Estimated by a model fitted to DFT

monoclinic Nb<sub>2</sub>Se(100)/tetragonal NbAs(001) interface by ML-predicted r²SCAN+rVV10 => ideal work of separation (W<sub>sep</sub>) 2.97 J/m2
tetragonal TiSb<sub>2</sub>(112)/hexagonal NdGa<sub>2</sub>(0001) interface by ML-predicted r²SCAN+rVV10 => ideal work of separation (W<sub>sep</sub>) 2.34 J/m2
orthorhombic Cu<sub>3</sub>Sn(001)/hexagonal Be(10-11) interface by ML-predicted r²SCAN+rVV10 => ideal work of separation (W<sub>sep</sub>) 2.24 J/m2
orthorhombic Sc<sub>2</sub>S<sub>3</sub>(001)/monoclinic Ba<sub>2</sub>TiO<sub>4</sub>(10-1) interface by ML-predicted r²SCAN+rVV10 => ideal work of separation (W<sub>sep</sub>) 1.43 J/m2
face-centered cubic Ac(100)/orthorhombic CaZrO<sub>3</sub>(001) interface by ML-predicted r²SCAN+rVV10 (remark: this method failed a lab check: work of separation) => ideal work of separation (W<sub>sep</sub>) 1.25 J/m2
P63/mmc Ru(0001) on I4122 CdAs2(100) by ML-predicted r²SCAN+rVV10 (remark: this method failed a lab check: work of separation) => ideal work of separation (W<sub>sep</sub>) 2.21 J/m2
B35 CoSn(10-10)/body-centered cubic Mo(110) interface by ML-predicted r²SCAN+rVV10 => ideal work of separation (W<sub>sep</sub>) 4.06 J/m2
Pm-3m MgAu(110) on Fm-3m Ag(100) by ML-predicted r²SCAN+rVV10 => ideal work of separation (W<sub>sep</sub>) 1.98 J/m2